glassy Te₅₅Sb₂₁Hf₁₆S₈ by ML-r²SCAN with HSE06's shift (remark: a learned potential made the glass; this method failed a lab check) -> predicted Tauc-plot optical bandgap 0.98 eV
SrLaON (space group Pbcm) by ML-DFT-r2SCAN -> formation energy from the elements -2.17 eV per atom
Ba₂LuNbO₆ (space group Fm3̄m) by ML-DFT-HSE06 -> optical permittivity ε_opt 4.26
Mg₂BeZnSn₄As₈ (space group C2/c), point defect Mg_Sn by ML-DD-RSH-CAM (remark: further charges may be stable) -> (+/0) thermodynamic transition level above the valence band edge 0.04 eV
glassy SnO₂-Al₂O₃-In₂O₃-WO₃ (molar ratio 89.2:4.8:2.7:3.2) by ML-r²SCAN+rVV10 (remark: a learned potential made the glass) -> E-modulus 128 GPa
amorphous Al60Ti19Mo14Si7 oxide by ML-r²SCAN+rVV10 (remark: a learned potential made the glass) -> E-modulus 123 GPa
I4/mmm WSi2(001) on Pnma SrSnO3(001) by ML-r²SCAN+rVV10 with HSE06 band edges (remark: this method failed a lab check) -> Φ_Bn -0.02 eV
glassy ZnO-GeO₂-Al₂O₃ (molar ratio 64.9:28.7:6.4) by ML-r²SCAN+rVV10 (remark: a learned potential made the glass) -> formation energy per atom (E_form) -1.85 eV per atom
La₅O₄Cl (space group C2/m) by ML-vdW-DF3-opt2 -> formation energy from the elements -2.77 eV per atom
MgRu (space group I4₁22) by ML-DFT-r2SCAN -> shear modulus μ 51 GPa
Ca₀.₆Zr₀.₄O₀.₈₅N₀.₃₇ on InGaAs₂ by ML-r²SCAN with hybrid band edges (remark: a learned potential made the glass; this method failed a lab check) -> CBM of the insulator relative to the semiconductor 2.09 eV
B5P3O3 (space group Pmm2) by ML-DFT-r2SCAN -> hole eff. mass 0.43 m_e
Y₂Te₂O₇ (space group P2₁/m) by ML-DFT-r2SCAN -> bulk modulus B_0 74 GPa
Sr₂Mg₃ZnP₄ (space group C2/m) by an ML model of an optimally tuned hybrid with spin-orbit coupling -> predicted band gap 2.03 eV
BaCO3 (space group R-3m), O vacancy by ML-DD-RSH-CAM (remark: further charges may be stable) -> (+/0) thermodynamic transition level above the valence band edge 4.49 eV
Au₂TiSn (space group P4/mmm) by ML-DFT-r2SCAN -> formation energy from the elements -0.27 eV per atom
CrMg/SiO₂ interface by ML-DFT-r2SCAN (remark: a learned potential made the glass; this method failed a lab check) -> effective work function (EWF) 3.36 eV
Fe₂NiB (space group I4̄) by ML-DFT-r2SCAN -> direction-averaged coefficient of linear thermal expansion (CLTE) at room temperature 10.1 ppm/K
NbS₂ contact to PtTe₂ monolayer by ML-r²SCAN+rVV10 with HSE06 band edges (remark: this method failed a lab check) -> Φ_Bn 1.03 eV
PdGe₃O₈ (space group I4̄), point defect V_O, under the most favorable growth conditions for the defect by ML-r²SCAN with HSE06 band edges (remark: further charges may be stable) -> formation energy with the Fermi level at midgap 1.84 eV
Ti₄PN₂S (space group P6̄m2) by ML-DFT-r2SCAN -> bulk modulus B_0 203 GPa
La₃Sc₂Fe₁₅S₃₀ (space group C2) by ML-DFT-r2SCAN -> hole eff. mass 3.7 m_e
HfTi₂Zn₃Cu₃O₁₂ (space group Imma) by ML-DFT-r2SCAN -> electron band mass 3.1 m_e
Sn4GeSe6 (space group Cc) by ML-r²SCAN+rVV10 -> predicted band gap 0.98 eV